Predictions of a model fitted to DFT for real and hypothetical materials (not first-principles results).

| compound | space group | case | functional | remark | E_form (EF at midgap) [eV] |
|---|---|---|---|---|---|
| ZnBeTe2 | Pca21 | Te on Be's site, in the growth that favours it most | ML-r2SCAN with HSE06 band edges | further charges may be stable | 2.12 |